Estimates from a network trained on simulations for real and hypothetical materials

Compound & Space group & Method & Atomic volume [Å3/atom] \\
\hline
SrCo4Pt & Cmmm & ML-r2SCAN & 15.8 \\
Li2CoF6 & Pnma & ML-r2SCAN+rVV10 & 9.79 \\